ML-DFT-HSE06 predicts that a selenium-on-phosphorus substitution in strontium calcium phosphide (SrCa2P2) in P-3m1 (remark: further charges may be stable) has a (1+/0) charge transition level above the VBM of 2.30 eV.
ML-r2SCAN+rVV10 predicts that lead zirconium titanium oxide (Pb4Zr3TiO12) in I4mm has a mh* of 0.72 m₀.
ML-DFT-r2SCAN predicts that ThZr9In2 intermetallic in P4/mmm has a plasma frequency of 2.81 eV.
ML-DFT-r2SCAN gives Hf3Sc2 intermetallic in C2/m an E_f of 0.04 eV atom⁻¹.
ML-DFT-r2SCAN gives NbN/GaN(0001) a specific interfacial energy of 0.01 J/m².
ML-r2SCAN+rVV10 predicts that glassy Ga-Hf-Al-O (cation ratio Ga:Hf:Al = 59:23:18) (remark: a learned potential made the glass) has a Young's modulus of 127 GPa.
ML-DFT-r2SCAN gives RbSrPS4 in P21/m (temperature: 300) a Tr(κL)/3 of the isotopically pure material at room temperature (BTE, r2SCAN functional) of 0.58 W/(m·K).
ML-DD-RSH-CAM predicts that S on O's site in K2Ca6Si4O15 in P2/c (remark: further charges may be stable) has a (1+/0) charge transition level above the VBM of 2.15 eV.
ML-r2SCAN+U and HSE06 predicts that strontium gallium molybdenum oxide (Sr2GaMoO6) in I4/m has an electronic contribution to the dielectric constant of 4.63.
ML-r2SCAN+D4 gives a neutral selenium vacancy defect in dysprosium bismuth selenide (DyBiSe3) in R3m (at the Se-rich extreme) an E_f of 2.35 eV.
ML-r2SCAN+rVV10 gives Na(110)/VSi-terminated A15-type V3Si(001) (remark: this method failed a lab check) a work of separation W_sep of 1.32 J/m².
ML-DFT-r2SCAN gives Pt3Cd/HfSiO4, with 2 O/nm² at the interface (remark: a learned potential made the glass) an unrelaxed work of separation of 1.33 J/m².
ML-r2SCAN+rVV10 gives glassy (In0.52B0.39Ga0.09)2O3 (remark: a learned potential made the glass) a Young's modulus of 91 GPa.
ML-DFT-r2SCAN predicts that lithium vanadium ruthenium silicide (LiVRuSi) in F-43m has a shear modulus of 99 GPa.
ML-DFT-r2SCAN predicts that BaSrYBiO6 in P4_2/n has a shear modulus of 67 GPa.
ML-r2SCAN+rVV10 predicts that BaZnSnSeS6 in C2/c has an E_f of -0.82 eV atom⁻¹.
ML-r2SCAN+rVV10 gives cubic Nb(100) deposited on tetragonal Pd4S(001) (remark: this method failed a lab check) a work of separation W_sep of 5.10 J/m².
ML-HSE06+SOC gives the GaAs0.0625Sb0.9375/In0.1875Ga0.8125Sb heterojunction on a (110) AlAs0.5Sb0.5 substrate (remark: this method failed a lab check) a VBM of GaAs0.0625Sb0.9375 relative to In0.1875Ga0.8125Sb of -0.15 eV.
ML-r2SCAN+rVV10 gives Hf4As3P in Cmmm a shear modulus of 80 GPa.
ML-HSE06+SOC predicts that CdSe/In0.125Al0.875As0.3125Sb0.6875 on InP(001) (remark: this method failed a lab check) has a CBM of In0.125Al0.875As0.3125Sb0.6875 relative to CdSe of 1.10 eV.
ML-DFT-r2SCAN gives the (101) surface plane of ZnAlGeAs3 in P2_1 an ionization energy of 5.20 eV.
ML-r2SCAN with HSE06 band edges predicts that an yttrium vacancy defect in Y3CuSiSe7 in P6_3 (Δμ at the growth limit of lowest defect ΔHf) (remark: further charges may be stable) has a defect formation energy at mid-gap of 1.07 eV.
ML-DFT-HSE06 gives glassy Si-La-Sr-O (cation ratio Si:La:Sr = 58:34:8) (remark: a learned potential made the glass) a predicted Eg including tail states of 5.74 eV.
ML-DFT-r2SCAN predicts that the (103) surface plane of C13H9CoNO5 in Imma has an ionization energy of 4.89 eV.